A machine-learned model estimated all of the following values to approximate the stated functional; they are not calculations or measurements. Some random noise has been added.

At the ML-HSE06 level, the binding energy (energy released when two neutral defects form a neutral pair) for the first-neighbour pair formed by a substitutional Br atom and Mn at a site normally held by Ge in germanium is about 1.84 eV.
We report the ML-HSE06 complex binding energy (sum of the two neutral formation energies minus that of the neutral pair) for the 1NN complex of the Te-on-Si substitution with an interstitial Pd atom in Si (Fd-3m) as 0.9 eV.
In the ML-HSE06 description of the Hf interstitial and interstitial Zr side by side in silicon, the neutral-pair binding energy (positive when the pair is more stable than its separate neutral parts) is 1.5 eV.
We consider the Cr_Si substitutional defect next to the Cu-on-Ge substitution in SiGe (F-43m), for which the ML-HSE06 binding energy (neutral pair relative to its separate neutral parts, positive if bound) is 0.6 eV.
The ML-HSE06 defect binding energy (pair and separate parts all uncharged, positive means bound) for SiGe, ordered as zinc blende (the real alloy is random) with Sc at an interstitial site sitting right next to the B interstitial is 2.3 eV.
Note that the ML-HSE06 pair binding energy for a defect pair in silicon with the Nb_i defect next to a vacant lattice site (remark: all defects neutral) is about 3.0 eV.
In the ML-HSE06 description of a defect pair in SiGe with a single Y atom replacing Si next to Mg on the Si sublattice, the defect-pair binding energy (all species neutral, positive for attraction) is about 1.0 eV.
ML-HSE06 | the Nb interstitial immediately neighbouring a single Na atom replacing Ge in SiGe, ordered as zinc blende (the real alloy is random) | neutral complex binding energy | 2.7 eV
The ML-HSE06 result for the neutral-pair binding energy (positive when the pair is more stable than its separate neutral parts) of the 1NN complex of substitutional Ba with the F_i defect in Ge is about 1.9 eV.
If ML-HSE06 is used for one Mn atom in place of a host Si atom adjacent to a substitutional Sc atom in Si (Fd-3m), the resulting binding energy (drop in energy from two distant neutral defects to one neutral pair) is 1.97 eV.
Applied to Bi at a site normally held by Si paired with one Ti atom in place of a host Si atom at nearest-neighbour distance in silicon, ML-HSE06 gives the neutral complex binding energy as 1.26 eV.
Our ML-HSE06 estimate of the binding energy (drop in energy from two distant neutral defects to one neutral pair) for an extra Cr atom between lattice sites directly beside one Ca atom in place of a host Si atom in silicon is 2.57 eV.
ML-HSE06 defect-pair binding energy (all species neutral, positive for attraction) for interstitial Mo next to the Cr interstitial in silicon: 1.21 eV.
Checked the ML-HSE06 stepwise interstitial binding energy for the Pd_i defect added to a vacancy with one Sb on neighbouring lattice sites in silicon (remark: all defects neutral) and got 3.45 eV.
Modelling Si (Fd-3m) with the La-on-Si substitution sitting right next to the Zr_Si substitutional defect with ML-HSE06, one finds that the complex binding energy (sum of the two neutral formation energies minus that of the neutral pair) is 2.78 eV.
For a system consisting of an extra Au atom between lattice sites held at the P2V complex in Ge (Fd-3m), the ML-HSE06 capture energy (drop in energy on adding one neutral interstitial to the neutral cluster) is 4.51 eV.
Result for the 1NN complex of interstitial Co with Mn at an interstitial site in silicon, ML-HSE06 level, binding energy (drop in energy from two distant neutral defects to one neutral pair): 1.16 eV.
